Pd3SiZn2 in Cmmm, orthorhombic | ML-DFT-r2SCAN | CIELAB lightness 78.2
NiS6Ta3 in P6_322, hexagonal | ML-DFT-r2SCAN | RMS Fermi velocity 2.81 ×10⁵ m/s
Lu2O2Se in P4_122, tetragonal, at 300 K | ML-DFT-r2SCAN | lattice thermal conductivity along [001] 7.1 W/m·K
BaPrS6Sn2 in Pmc2_1, orthorhombic | ML-DFT-r2SCAN | valence-band separation Ev1 − Ev2 0.005 eV